Surrogate-model predictions

ML-estimated r2SCAN+rVV10 predicts that the ScB2(0001) (P6/mmm)/NaHF2(01-12) (R-3m) interface (remark: this method failed a lab check: work of separation) has a W_sep of 1.36 J m-2.
ML-estimated r2SCAN+rVV10 predicts that the Pd5B2(201) (C2/c)/Ag3Sn(100) (Pmmn) interface has a W_sep of 2.48 J m-2.
ML-estimated r2SCAN+rVV10 predicts that the K(111) (Im-3m)/AuZn(111) (Pm-3m) interface has a W_sep of 1.4 J m-2.
ML-estimated r2SCAN+rVV10 predicts that the PdTe(10-11) (P63/mmc)/Zn(0001) (P63/mmc) interface has a W_sep of 1.41 J m-2.
ML-estimated r2SCAN+rVV10 predicts that the TmTl(100) (Pm-3m)/MgAl2C2(10-11) (P-3m1) interface (remark: this method failed a lab check: work of separation) has a W_sep of 1.97 J m-2.
ML-estimated r2SCAN+rVV10 gives the NiSb2(010) (Pnnm)/MnAs(10-11) (P63/mmc) interface a W_sep of 1.3 J m-2.
ML-estimated r2SCAN+rVV10 predicts that the MoC(11-20) (P-6m2)/Ba3P2O8(0001) (R-3m) interface (remark: this method failed a lab check: work of separation) has a W_sep of 1.1 J m-2.
ML-estimated r2SCAN+rVV10 gives the V2C(010) (Pbcn)/CuGaSe2(101) (I-42d) interface (remark: this method failed a lab check: work of separation) a W_sep of 2.57 J m-2.
ML-estimated r2SCAN+rVV10 predicts that the Ti2AlC(0001) (P63/mmc)/Nb2B3(010) (Cmcm) interface has a W_sep of 3.93 J m-2.
ML-estimated r2SCAN+rVV10 gives I-4 Ni3P(110) on Pm-3m Fe4N(110) a W_sep of 3.4 J m-2.
ML-estimated r2SCAN+rVV10 gives the Ba2OTe(001) (P4/nmm)/Bi2Te2Se(0001) (R-3m) interface a W_sep of 0.33 J m-2.
ML-estimated r2SCAN+rVV10 predicts that Im-3m Fe(100) on I4/mmm SnF4(001) (remark: this method failed a lab check: work of separation) has a W_sep of 0.49 J m-2.
ML-estimated r2SCAN+rVV10 predicts that the α-MoB-type MoB(110)/Au(111) interface (remark: this method has passed no lab check, and failed one on pairs that react) has a W_sep of 2.6 J m-2.
ML-estimated r2SCAN+rVV10 gives R-3m B6O(01-12) on P-43m Cu3TaS4(110) a W_sep of 1.05 J m-2.
ML-estimated r2SCAN+rVV10 predicts that P63/mmc PtSn(10-10) on C2/m HgCdO2(100) (remark: this method failed a lab check: work of separation) has a W_sep of 0.94 J m-2.
ML-estimated r2SCAN+rVV10 gives the Hf2S(0001) (P63/mmc)/AuSn4(001) (Ccce) interface a W_sep of 3.02 J m-2.
ML-estimated r2SCAN+rVV10 predicts that P-31c Ti3O(10-10) on I41/amd Sn(101) has a W_sep of 2.75 J m-2.
ML-estimated r2SCAN+rVV10 predicts that I4/mmm Pt2Si(101) on Pnnm PtGe2(110) has a W_sep of 1.96 J m-2.
ML-estimated r2SCAN+rVV10 gives C2/m Nb2Se(001) on I4/mcm Ta5Ge3(110) a W_sep of 2.46 J m-2.
ML-estimated r2SCAN+rVV10 gives the HfSe3(001) (P21/m)/Cu3TaS4(110) (P-43m) interface a W_sep of 0.51 J m-2.
ML-estimated r2SCAN+rVV10 predicts that P4/mbm Mo3B2(100) on Pnnm PtGe2(101) has a W_sep of 3.74 J m-2.
ML-estimated r2SCAN+rVV10 gives the Sb2Te(0001) (P-3m1)/RuO2(110) (P42/mnm) interface a W_sep of 0.95 J m-2.
ML-estimated r2SCAN+rVV10 predicts that Pm-3n W(100) on Ibam SiSe2(110) (remark: this method failed a lab check: work of separation) has a W_sep of 1.9 J m-2.
ML-estimated r2SCAN+rVV10 gives Cmcm YGe3(001) on P-3m1 Ge2As2Te5(0001) (remark: this method failed a lab check: work of separation) a W_sep of 0.8 J m-2.